Machine-learning estimates, not calculations

rhombohedral B13C2(0001)/rhombohedral MgB9N(0001) / ML-r²SCAN+rVV10 (remark: this method failed a lab check: work of separation) / work of separation 4.51 J/m²
hexagonal LiPd(10-11)/rhombohedral PdCoO2(0001) / ML-r²SCAN+rVV10 / work of separation 3.63 J/m²
cubic calcium(110)/cubic thorium mononitride (111) / ML-r²SCAN+rVV10 / work of separation 1.84 J/m²
Fe(110) on Sc2Si2O7(110) (thortveitite structure) / ML-r²SCAN+rVV10 (remark: this method failed a lab check: a work of adhesion's change between two substrates) / work of separation 1.22 J/m²
Pm-3m CoAl(110) on P63/mmc AuSn(10-11) / ML-r²SCAN+rVV10 / work of separation 2.55 J/m²
cubic yttrium nitride (100)/tetragonal platinum(II) sulfide (101) / ML-r²SCAN+rVV10 / work of separation 1.45 J/m²
hexagonal niobium nitride (10-11)/cubic titanium carbide (100) / ML-r²SCAN+rVV10 / work of separation 3.21 J/m²
cubic BaMoO3(100)/hexagonal tantalum diboride (10-12) / ML-r²SCAN+rVV10 / work of separation 2.83 J/m²
orthorhombic germanium difluoride (011)/cubic indium antimonide (110) / ML-r²SCAN+rVV10 / work of separation 0.25 J/m²
tetragonal copper gallium diselenide (101)/tetragonal Sr4P2O(110) / ML-r²SCAN+rVV10 / work of separation 0.92 J/m²
Pm-3m ScAl3(100) on Pnma SrNbO3(010) / ML-r²SCAN+rVV10 / work of separation 2.26 J/m²
I41/a CaZnF4(001) on I-42d CaGeN2(110) / ML-r²SCAN+rVV10 / work of separation 2.06 J/m²
cerium(001)/C49-type zirconium disilicide (001) interface / ML-r²SCAN+rVV10 (remark: this method has passed no lab check, and failed one on pairs that react) / work of separation 2.68 J/m²
monoclinic gallium(III) selenide (010)/rhombohedral lanthanum aluminate (10-14) / ML-r²SCAN+rVV10 / work of separation 0.84 J/m²
rhombohedral thallium bismuth sulfide (01-12)/rhombohedral RbTmS2(10-11) / ML-r²SCAN+rVV10 / work of separation 0.69 J/m²
β-TeO3(10-11)/orthorhombic calcium scandate (001) / ML-r²SCAN+rVV10 / work of separation 1.79 J/m²
cubic LaMg(100)/tetragonal zinc gallium telluride (100) / ML-r²SCAN+rVV10 (remark: this method failed a lab check: work of separation) / work of separation 1.97 J/m²
R-3 Pd20Te7(11-20) on C2/c BiVO4(010) / ML-r²SCAN+rVV10 (remark: this method failed a lab check: work of separation) / work of separation 0.74 J/m²
orthorhombic ruthenium diboride (100)/hexagonal Nb5N6(0001) / ML-r²SCAN+rVV10 / work of separation 2.6 J/m²
I4/mmm Pt2Si(100) on P-3m1 BaMg2As2(0001) / ML-r²SCAN+rVV10 (remark: this method failed a lab check: work of separation) / work of separation 1.66 J/m²
P42/mnm SnO2(110) on Fm-3m NaI(110) / ML-r²SCAN+rVV10 / work of separation 0.53 J/m²
cubic ScPt3(110)/cubic BaMoO3(100) / ML-r²SCAN+rVV10 / work of separation 2.33 J/m²
trigonal silicon ditelluride (0001)/monoclinic tantalum diarsenide (20-1) / ML-r²SCAN+rVV10 / work of separation 0.79 J/m²
hexagonal Mo2GaC(10-12)/hexagonal NbAu2(10-10) / ML-r²SCAN+rVV10 / work of separation 4.36 J/m²
Pnma HfSi(110) on P63/mcm Ti5Si3(10-10) / ML-r²SCAN+rVV10 / work of separation 4.05 J/m²
Zn(0001) on NbB(010) (CrB structure) / ML-r²SCAN+rVV10 (remark: this method has passed no lab check, and failed one on pairs that react) / work of separation 3.2 J/m²
orthorhombic copper germanium telluride (101)/tetragonal TiGa3(112) / ML-r²SCAN+rVV10 / work of separation 1.41 J/m²
tetragonal titanium trialuminide (001)/cubic HoTl(111) / ML-r²SCAN+rVV10 / work of separation 2.31 J/m²
cubic iron(II,III) oxide (100)/orthorhombic silicon diselenide (110) / ML-r²SCAN+rVV10 (remark: this method failed a lab check: work of separation) / work of separation 0.36 J/m²
monoclinic lutetium niobate (110)/monoclinic Ag2SiS3(001) / ML-r²SCAN+rVV10 / work of separation 0.68 J/m²
tetragonal tellurium dioxide (110)/hexagonal zinc sulfide (0001)A [4H polytype] / ML-r²SCAN+rVV10 / work of separation 1.02 J/m²
F-43m ScNiBi(110) on I4/mmm Ca4P2O(001) / ML-r²SCAN+rVV10 / work of separation 0.96 J/m²